# Surrogate-model predictions (not first-principles results)

When LaCO<sub>4</sub>Cl in No. 62 is calculated with ML-r2SCAN, the ε<sub>s</sub> is 11.8.